These calculated values have been blurred a little, so none is exact.

This section concerns vacancy-assisted diffusion of substitutional germanium on silicon sites in fluorite-type nickel disilicide, whose migration energy (Em) for three-dimensional transport in approximate DFT (r2SCAN) is about 1.34 eV.
The predicted trap level Et − Ev (+/0) for Bi on Si's site next to S on Si's site in diamond cubic Si (Fd-3m), using approximate DFT (r2SCAN), is about 0.49 eV.
The relative energy (Ga site in bulk-like GaAs vs. main interface site) that approximate hybrid DFT (HSE06) assigns to B substituting for Al or Ga at the AlAs/GaAs(001) interface (impurity sheet density 1.56×10¹⁴ cm⁻²) is about 0.04 eV.
In the approximate r2SCAN (VASP, relaxed, k points: 4) description of substitutional Se on Ge site 3 of plane 5, with 1 Ge and 3 Si nearest neighbors, in sample 4 of an amorphous Ti₀.₅₀(Si,Ge)0.50 contact to Si₀.₅Ge₀.₅, the electron injection barrier shift is -0.4 eV.
According to approximate DFT (r2SCAN), the segregation energy relative to bulk silicon for Be_Ge or Be_Si at the interface between Si and the Si₀.₇₅Ge₀.₂₅(001) substrate (impurity sheet density 0.83×10¹⁴ cm⁻²) (remark: the alloy is an ordered stand-in) equals -0.22 eV.
The approximate r2SCAN+rVV10 with HSE06 band edges CBM of YOI relative to MgBr₂ for YOI on MgBr2 is about -0.31 eV.
For a system consisting of Al on B's site next to Mg on B's site in h-BN (P63/mmc) (remark: Al_B–Mg_B(0) has rearranged away from the named sites; Al_B–Mg_B(-1) is lower with its parts further apart), the approximate DFT (r2SCAN) trap level Et − Ev (0/-) is about 1.2 eV.
Approximate hybrid DFT (HSE06) puts the metastable trap depth Ec − Et (2-/3-) for calcium at the hafnium position paired with carbon at the oxygen position in monoclinic hafnium(IV) oxide at 1.65 eV.
In this work, the migration energy (Em) for three-dimensional transport for lanthanum hopping between interstitial positions in wurtzite beryllium monoxide (q=+3) at the approximate hybrid DFT (HSE06) level is 2.82 eV.
The entry for rhombohedral BaTiO₃(11-20) grown on tetragonal CuAlS₂(101) records the approximate r2SCAN+rVV10 with HSE06 band edges CBM of BaTiO₃ relative to CuAlS₂ as about -2.5 eV.
The Eb ((F_O–F_O)⁰ from F_O⁻ + F_O⁺, energy cost of separating the pair) that approximate DFT (r2SCAN) assigns to fluorine at the oxygen position paired with fluorine at the oxygen position in alpha-quartz silicon(IV) oxide is about 3.11 eV.
Turning to a hydrogen interstitial defect paired with an oxygen monovacancy in wurtzite zinc monoxide (P6₃mc) (remark: the atom fills the vacancy), the approximate hybrid DFT (HSE06) Eb (Fermi level in the middle of the gap, energy cost of separating the pair) amounts to 0.08 eV.
